At the ML-DFT-r2SCAN level, BaBi<sub>2</sub>HfO<sub>6</sub> (R3) shows a static dielectric constant κ of 34.8.

At the ML-DFT-HSE06 level, an antimony dopant on a tin site (SbSn) in Na<sub>3</sub>Sn<sub>2</sub>ClF<sub>6</sub> (R-3c) (remark: further charges may be stable) shows a (0/-1) charge transition level above the VBM of 3.36 eV.

According to an ML model of a dielectric-dependent hybrid + SOC, the junction between CaSnO<sub>3</sub> and SrHfO<sub>3</sub> on a (001) PbZrO<sub>3</sub> substrate (remark: this method failed a lab check) has a CBM of the second layer relative to the first layer of 2.26 eV.

According to ML-DFT-r2SCAN, SrH<sub>2</sub> (Pnma) (at 300 K) has a lattice thermal conductivity without isotope scattering of 9.3 W/m-K.